Machine-learning estimates (not calculations):

compound & space group & theory & imaginary part of the interband dielectric function at 5 eV \\
\hline
Tc1 Th2 V3 & R-3m, no. 166 & ML-r2SCAN meta-GGA & 9.9 \\
Al3 B4 Ti1 & Pmm2, no. 25 & ML-r2SCAN meta-GGA & 12.1 \\